Machine-learning estimates, not calculations

film of I4/mmm WSi₂(001) on P3̄m1 SrMg₂N₂(0001) by surrogate r²SCAN+rVV10 (remark: this method failed a lab check: work of separation) → W_sep 2.1 J/m^2
film of F4̄3m TiCoSb(110) on Fm3̄m TbN(100) by surrogate r²SCAN+rVV10 → W_sep 1.8 J/m^2
film of I4/mmm TiAl₃(112) on R3̄c NdAlO₃(101̄4) by surrogate r²SCAN+rVV10 (remark: this method failed a lab check: work of separation) → W_sep 1.5 J/m^2
film of P6₃/mmc Ti₃SiC₂(0001) on P4/mmm TaRu(101) by surrogate r²SCAN+rVV10 → W_sep 4.4 J/m^2
Pnma FeB(210) on Pnma CsPbBr3(010) by surrogate r²SCAN+rVV10 (remark: this method failed a lab check: work of separation) → W_sep 0.7 J/m^2
Fm-3m YH2(111) on Pnnm OsSb2(110) by surrogate r²SCAN+rVV10 (remark: this method failed a lab check: work of separation) → W_sep 1.5 J/m^2
Pm-3m Ti3AlC(100) on R-3m LaCuO2(01-12) by surrogate r²SCAN+rVV10 (remark: this method failed a lab check: work of separation) → W_sep 2.2 J/m^2
film of C2/m CuAl(001) on P2₁3 CoSi(100) by surrogate r²SCAN+rVV10 → W_sep 2.9 J/m^2
film of Im3̄m Ir₃Ge₇(100) on Pm3̄m PaIr₃(100) by surrogate r²SCAN+rVV10 → W_sep 4 J/m^2
Fm-3m Cu(100) on Pm-3m SmRh(111) by surrogate r²SCAN+rVV10 → W_sep 3.1 J/m^2
P2/c YTaO4(001) on Fd-3m Ge(110) by surrogate r²SCAN+rVV10 → W_sep 0.8 J/m^2
film of P6₃/mmc Hf(0001) on Pm3̄m LuMg(100) by surrogate r²SCAN+rVV10 → W_sep 2.9 J/m^2
film of Pnnm RuSb₂(110) on R3̄c InBO₃(101̄4) by surrogate r²SCAN+rVV10 → W_sep 0.5 J/m^2
Y(0001) on MoN-ended MoN(11−20) (δ-MoN structure) by surrogate r²SCAN+rVV10 (remark: this method has passed no lab check, and failed one on pairs that react) → W_sep 3.5 J/m^2
film of Sn(100) on Si₂N₂O(010) (sinoite structure) by surrogate r²SCAN+rVV10 (remark: this method failed its lab check) → W_sep 1.1 J/m^2
film of Pm3̄m AuZn(110) on Pm3̄m FeNi₃(110) by surrogate r²SCAN+rVV10 → W_sep 3.3 J/m^2
Fddd TiGe2(111) on I-42m Zr3GeO8(001) by surrogate r²SCAN+rVV10 (remark: this method failed a lab check: work of separation) → W_sep 0.7 J/m^2
film of P6₃/mmc Hf(0001) on P4̄2₁m BaSe₃(100) by surrogate r²SCAN+rVV10 (remark: this method failed a lab check: work of separation) → W_sep 3.7 J/m^2
film of Im3̄m Ta(110) on P4/mmm TiAl(110) by surrogate r²SCAN+rVV10 → W_sep 4.1 J/m^2
film of Pbca PdSe₂(001) on Fm3̄m SrO(100) by surrogate r²SCAN+rVV10 → W_sep 0.5 J/m^2
film of Pm3̄m ZrIr₃(100) on P4/nmm Bi₂OS₂(001) by surrogate r²SCAN+rVV10 (remark: this method failed a lab check: work of separation) → W_sep 2.5 J/m^2
Fe(110) on CaF2(111) (fluorite structure) by surrogate r²SCAN+rVV10 (remark: this method failed a lab check: a work of adhesion's change between two substrates) → W_sep 0.6 J/m^2
film of Fd3̄m HfW₂(100) on P4̄2m AgIn₅Se₈(001) by surrogate r²SCAN+rVV10 (remark: this method failed a lab check: work of separation) → W_sep 2.9 J/m^2
film of Im3̄m Fe(110) on P6₃/mmc Hf₃Al₃C₅(0001) by surrogate r²SCAN+rVV10 → W_sep 3.4 J/m^2
film of Fe(110) on CaMoO₄(112) (scheelite structure) by surrogate r²SCAN+rVV10 (remark: this method failed a lab check: a work of adhesion's change between two substrates) → W_sep 1.1 J/m^2
film of P6₃/mmc Os(101̄1) on Pnma Sr₂Si(001) by surrogate r²SCAN+rVV10 (remark: this method failed a lab check: work of separation) → W_sep 3 J/m^2
film of P3̄m1 TiSe₂(0001) on P2₁/c Co₂Al₉(011) by surrogate r²SCAN+rVV10 → W_sep 1.2 J/m^2
F-43m NiMnSb(100) on F-43m AlP(110) by surrogate r²SCAN+rVV10 (remark: this method failed a lab check: work of separation) → W_sep 1.7 J/m^2
I4/mmm MoSi2(110) on Pnma HfSi(001) by surrogate r²SCAN+rVV10 → W_sep 3 J/m^2
film of C222₁ Y₃TaO₇(110) on P3̄m1 Ge₂Sb₂Te₅(0001) by surrogate r²SCAN+rVV10 → W_sep 0.4 J/m^2
film of P6̄m2 MoP(101̄0) on R3̄m RbNdSe₂(0001) by surrogate r²SCAN+rVV10 (remark: this method failed a lab check: work of separation) → W_sep 0.5 J/m^2
film of P6₃/mmc Ti₃AlC₂(0001) on R32 Ni₃S₂(101̄1) by surrogate r²SCAN+rVV10 → W_sep 3.7 J/m^2